Estimated by a model fitted to DFT

## Ir(001)/wurtzite-structured BeO(10−10)
ML-r2SCAN+rVV10 results
remark: this method failed a lab check: a work of adhesion's change between two substrates
W_sep: 1 J m-2

## tetragonal TaRu(110)/cubic Ir2P(110) stack
ML-r2SCAN+rVV10 results
W_sep: 5.1 J m-2

## I4/mmm WSi2(110) on Cmc21 Sr2Nb2O7(010)
ML-r2SCAN+rVV10 results
remark: this method failed a lab check: work of separation
W_sep: 1.1 J m-2

## Fm-3m Ag(100) on I4/mcm Co2B(110)
ML-r2SCAN+rVV10 results
W_sep: 2.9 J m-2

## cubic NaH(100)/monoclinic LaNbO4(110) stack
ML-r2SCAN+rVV10 results
W_sep: 0.7 J m-2

## trigonal BaMg2As2(10-11)/cubic Ar(100) stack
ML-r2SCAN+rVV10 results
W_sep: 0.1 J m-2

## cubic HfC(100)/cubic MgO(100) stack
ML-r2SCAN+rVV10 results
remark: this method failed a lab check: work of separation
W_sep: 0.7 J m-2

## TiAl(101) on In2O3(11−20) (corundum structure)
ML-r2SCAN+rVV10 results
remark: this method failed a lab check: a work of adhesion's change between two substrates
W_sep: 3.3 J m-2

## cubic Ag(111)/cubic RuAl(111) stack
ML-r2SCAN+rVV10 results
W_sep: 2.7 J m-2

## orthorhombic SrSi6N8(010)/orthorhombic PbO(100) stack
ML-r2SCAN+rVV10 results
W_sep: 0.4 J m-2

## Cmmm Ta5B6(010) on I41md NbP(101)
ML-r2SCAN+rVV10 results
W_sep: 3.9 J m-2

## cubic Fe(100)/tetragonal MnO2(100) stack
ML-r2SCAN+rVV10 results
remark: this method failed a lab check: work of separation
W_sep: 2.7 J m-2